| Formula | Method | Interface energy per unit area [J/m^2] |
|---|---|---|
| ScIr<sub>2</sub> on top of GaN (0001) | ML-r²SCAN | 0.74 |
| Sc5Si3 on AlGaN2(10-10) | ML-r²SCAN | -0.23 |
| IrO2 on Si(110), with segregated Sc | ML-r²SCAN | -5.32 |
| PdSb<sub>2</sub> on top of β-Ga<sub>2</sub>O<sub>3</sub> (-201) | ML-r²SCAN | 1.45 |
| ZrIr<sub>2</sub> on top of InGaAs<sub>2</sub> (001) | ML-r²SCAN | 0.76 |
| YZn on top of GaN (000-1) | ML-r²SCAN | 0.21 |
| PtSi on top of AlGaSb<sub>2</sub> (110) | ML-r²SCAN | 0.33 |
| FePt on top of CdS (10-10) | ML-r²SCAN | 1.64 |